The numbers that follow are not calculations or measurements: all are machine-learned estimates of what the specified method would give. Some random noise has been added.

Method: ML-predicted HSE06; property: pair binding strength (energy by which the neutral pair lies below its separate neutral constituents); structure: Si on the C sublattice in the first coordination shell of one Nb atom in place of a host C atom in C (Fd-3m); value: -1.43 eV.
As for As on the Si sublattice at the interface of Si(001) with an overlayer of PdGa5 (relaxed from COD 1522867) (remark: an idealized interface), the segregation energy (negative when the best interface site is more stable than a site inside the semiconductor) with ML-predicted r2SCAN comes out at -0.42 eV.
[ML-predicted r2SCAN] The dopant segregation energy (best interface site relative to the semiconductor interior, negative if the interface is preferred) for a single Zr interstitial at the SiGe(110) face beneath a layer of ZrGe (FeB type) (remark: an idealized interface) is -1.57 eV.
Going by ML-predicted r2SCAN+rVV10, the relaxed adhesion energy (work per area to split the interface, minimized over which surface keeps the impurity) for an overlayer of Bi(0001) on CuAl2-type Ta2Si(101) with 7.4 atoms of Cl per square nanometre at the buried interface (remark: this method has passed no lab check, and failed one on pairs that react) should be 0.55 J/m2.
System: a complex of the Ti_i defect and Si substituting for La at nearest-neighbour separation in rhombohedral LaAlO3 (remark: all defects neutral); functional: ML-predicted HSE06; pair binding energy: about 5.5 eV.
Applied to the nearest-neighbour configuration of substitutional C on the Ge site and one As atom in place of a host Si atom in SiGe, ordered as zinc blende (the real alloy is random), ML-predicted HSE06 gives the binding energy (drop in energy from two distant neutral defects to one neutral pair) as 0.22 eV.
If ML-predicted HSE06 is used for silicon with W on a host lattice site sitting right next to substitutional Ru on the Si site, the resulting pair dissociation energy (energy needed to split the neutral pair into isolated neutral defects) is 1.2 eV.
According to ML-predicted HSE06, the pair stabilization energy (energy saved by combining two neutral defects into a neutral complex) for a single N atom replacing Ge and the Zn interstitial on neighbouring sites in SiGe (F-43m) equals 2.9 eV.
Q: What is the ML-predicted r2SCAN relaxed work of separation (cost per unit area of detaching the film, with the impurity on the more favourable face) for Co(0001) on LiF(001) (rock salt structure) with Si at 0.42 monolayer coverage trapped beneath the film (remark: not checked against measurements)? A: 0.2 J/m2.
We report the ML-predicted r2SCAN interface segregation energy (lowest-energy interface site minus semiconductor bulk site) for an extra B atom between lattice sites located at the Ge(001)/Li boundary (remark: an idealized interface) as -3.26 eV.
Using ML-predicted r2SCAN, we find that the bulk-to-interface transfer energy (dopant energy at the best interface site minus that in the semiconductor) for the PdGe/Si(001) interface with a substitutional Mg atom (remark: an idealized interface) is -2.55 eV.
The table lists the ML-predicted r2SCAN segregation energy (final minus initial energy as the dopant leaves the semiconductor interior for the best interface site) for a substitutional In atom at the interface of amorphous TaYO4 on Si(001) (remark: an idealized interface; a learned potential made the glass) as -0.10 eV.
ML-predicted HSE06 full dissociation energy (cost of separating the cluster into a vacancy and individual dopants, all neutral) for a dopant-vacancy complex of composition In3PV in silicon: 6.3 eV.
